Neural-network predictions for materials that may not exist

compound, symmetry, system, method, remark, result
Hf(0001)/anti-anatase-type Mo2N(001) interface, -, -, ML-r2SCAN+rVV10, this method failed a lab check, work of separation 4.40 J m⁻²
Nb2Ni, "P4/nmm, no. 129", -, ML-r2SCAN meta-GGA, -, compression modulus 194 GPa
Si28.6Y7.2O56.5N7.7 glass, -, -, ML-r2SCAN meta-GGA, a learned potential made the glass, formation energy per atom -2.82 eV per atom
V9Si4Y2 (110) surface, "I-42m, no. 121", -, ML-r2SCAN meta-GGA, -, work function φ 3.35 eV
ZrSnW2N6, R3, -, ML-r2SCAN+rVV10, -, formation energy from the elements -0.60 eV per atom
In2CF4, "P4/mmm, no. 123", -, ML-r2SCAN and r2SCAN+rVV10, -, ion-clamped dielectric constant 3.42
I4/mmm MoSi2(001) on Pn-3m SiC2N4(111), -, -, ML-r2SCAN+rVV10 with HSE06 band edges, this method failed a lab check, Schottky barrier Φn 2.63 eV
TlInCl4, Pnma, -, ML-HSE06 hybrid DFT, -, ion-clamped dielectric constant 3.22
"Zr-P-Sc glass (22 at.% P and 13 at.% Sc, balance Zr)", -, -, ML-r2SCAN meta-GGA, a learned potential made the glass, formation energy per atom -0.61 eV per atom
tantalum bismuth oxide glass (Ta0.54Bi0.46O2.04), -, -, ML-r2SCAN with HSE06's shift, a learned potential made the glass; this method failed a lab check, predicted Tauc gap 4.02 eV
CoTaWO6, P42nm, -, ML-r2SCAN+U, -, effective mass (holes) 7.9 mₑ
HgZn2Te2S, "Cmc21, no. 36", point defect In_S, "an ML model of the study of a defect (r2SCAN+rVV10, against HSE06's band edges, with one trapped carrier's self-interaction removed)", further charges may be stable, ΔEf of the defect at midgap under optimal growth conditions for its formation 2.24 eV
Si-Mg-B-O glass (cation ratio Si:Mg:B = 78:15:7), -, -, ML-r2SCAN meta-GGA, a learned potential made the glass, static relative permittivity εr 4.53
"Se-Ga-S glass (20 at.% Ga and 7 at.% S, balance Se)", -, -, ML-r2SCAN+rVV10, a learned potential made the glass, modulus of elasticity 18.6 GPa
YBiO3 (11-20) surface, "R3m, no. 160", -, an ML model of the study of adsorption in HSE06+D4 (starting from r2SCAN+rVV10's structures), -, HSE06-D4 adsorption energy of CO -0.65 eV
Ni, "Fm-3m, no. 225", dilute Cu impurity, ML-r2SCAN meta-GGA, -, enthalpy of solution from the pure element 0.18 eV
Pm-3m KZnF3(100) with a P-3m1 Cs2PtC2(10-10) overlayer, -, -, ML-r2SCAN+rVV10, this method failed a lab check, work of separation 0.57 J m⁻²
LaSn3NbW3O16, "P1, no. 1", -, ML-r2SCAN meta-GGA, -, effective mass of electrons 4.6 mₑ
Mn3V12Ni9Au2, "I4/mmm, no. 139", -, ML-r2SCAN meta-GGA, -, compression modulus 161 GPa
ScO(SeO3), C2/c, -, ML-r2SCAN+D4, -, compression modulus 73 GPa
PdGeAsS (201) surface, "C2/m, no. 12", -, an ML model of the study of adsorption in HSE06+D4 (starting from r2SCAN+rVV10's structures), -, HSE06-D4 adsorption energy of HCOO -1.10 eV
SrSm4O5, "C2/m, no. 12", -, ML-HSE06 hybrid DFT, 4f levels left out, predicted bandgap 0.00 eV
Li3SbSe4 (011) surface, "Pmn21, no. 31", -, ML-r2SCAN meta-GGA, -, ionization energy 5.99 eV
In0.5Ga0.5As0.9375Sb0.0625/GaAs grown on InP(001), -, -, ML-HSE06 with spin–orbit coupling, this method failed a lab check, band offset VBM(In0.5Ga0.5As0.9375Sb0.0625) − VBM(GaAs) -0.08 eV
AgNbO3/YGaO3 grown on PbZrO3(001), -, -, an ML model of a dielectric-dependent hybrid with spin–orbit coupling, this method failed a lab check, band offset VBM(AgNbO3) − VBM(YGaO3) 0.84 eV
Pb5Ti5O14, "P1, no. 1", point defect N_O, ML-HSE06 hybrid DFT, further charges may be stable, charge-state transition level (1+/0) referenced to the VBM 0.01 eV
P-3m1 Sc2C(0001)/I-42d ZnSnP2(110) interface, -, -, ML-r2SCAN+rVV10 with HSE06 band edges, this method failed a lab check, Schottky barrier Φn 0.74 eV
film of Pmmm KAuO2(011) on F-43m AlSb(110), -, -, ML-r2SCAN+rVV10 with HSE06 band edges, -, band offset VBM(KAuO2) − VBM(AlSb) -1.87 eV
Zr2PO2 (01-12) surface, "P-3m1, no. 164", -, ML-r2SCAN meta-GGA, -, surface energy 0.89 J m⁻²
InSnS2, Cm, -, ML-HSE06 hybrid DFT, -, predicted bandgap 0.00 eV
"Sb-Te-As glass (39 at.% Te and 16 at.% As, balance Sb)", -, -, ML-r2SCAN with HSE06's shift, a learned potential made the glass; this method failed a lab check, predicted Tauc gap 0.45 eV
"Te-Sb-Ge-Se glass (32 at.% Sb, 26 at.% Ge and 7 at.% Se, balance Te)", -, -, ML-r2SCAN meta-GGA, a learned potential made the glass, static relative permittivity εr 38.0